BaAgAu2In4 (C222) was studied in ML-r2SCAN, where its imaginary dielectric function ε2 (interband only) at 0.75 eV equals 48.2.
orthorhombic Si₅Co₂Bi (Imm2) was studied in ML-r2SCAN, where its imaginary dielectric function ε2 (interband only) at 0.75 eV equals 23.5.
Within ML-r²SCAN+rVV10, monoclinic InCa₃P (C2/m) is found to have an imaginary dielectric function ε2 (interband only) at 0.75 eV of 8.9.
Within ML-r2SCAN, rhombohedral SnPdAgS₄ (R3̄m) is found to have an imaginary dielectric function ε2 (interband only) at 0.75 eV of 6.0.